| crystal | symmetry | theory | enthalpy of formation [eV per atom] |
|---|---|---|---|
| Cu2Au9In3 | C222 | ML-r²SCAN | -0.12 |
| CsMgZnCl5 | C2/c | ML-r²SCAN+rVV10 | -1.98 |
| Sc19Sb12Te3S5 | I4/m | ML-r²SCAN+rVV10 | -1.41 |
| ZnIn<sub>2</sub>Sr | R-3m, no. 166 | ML-r²SCAN | -0.38 |
| Ru<sub>3</sub>Sr<sub>5</sub>H<sub>16</sub> | R3m, no. 160 | ML-r²SCAN | -0.60 |
| MoSe<sub>7</sub>F<sub>48</sub> | Im-3m, no. 229 | ML-rev-vdW-DF2 | -1.71 |
| W<sub>2</sub>In<sub>3</sub>Zn<sub>4</sub>O<sub>6</sub> | I4mm, no. 107 | ML-r²SCAN | -1.20 |
| La<sub>2</sub>O<sub>13</sub>N<sub>4</sub> | C2, no. 5 | ML-r²SCAN+U+rVV10 | -1.27 |
| In<sub>2</sub>Cu<sub>2</sub>La | I4/mmm, no. 139 | ML-r²SCAN | -0.37 |
| Er<sub>2</sub>OS<sub>2</sub> | P2<sub>1</sub>/c, no. 14 | ML-r²SCAN | -2.99 |
| BiSr<sub>2</sub>LiTe | P6<sub>3</sub>/mmc, no. 194 | ML-r²SCAN+rVV10 | -1.41 |
| TlSbPo<sub>2</sub> | Imm2, no. 44 | ML-r²SCAN+rVV10 | -0.07 |